Calculated results with some random noise added

Compound  Space group  Case  Functional  Remark  Binding energy (positive if they attract) (Fermi level at the host's own trapped hole's level) [eV]
ordered Hf$_{0.5}$Zr$_{0.5}$O$_2$  Pc, no. 7  complex formed by a nitrogen-for-oxygen substitution and an aluminum-for-zirconium substitution, an ordered alloy  approximate HSE06  the host may rearrange around Al_Zr–N_O(+4); the host may rearrange around Al_Zr(+1); the host may rearrange around N_O(+7); N_O(+7) may not be converged  1.92